ML-r2SCAN+rVV10 gives Pnma HfSi(001) on P63/mmc Lu(10-11), fit 4 (remark: this method failed a lab check) a work of separation of 3.0 J/m².
ML-r2SCAN+rVV10 gives an orthorhombic ZrPtGe(001)/tetragonal SnO(001) stack (remark: this method failed a lab check) a work of separation of 1.2 J/m².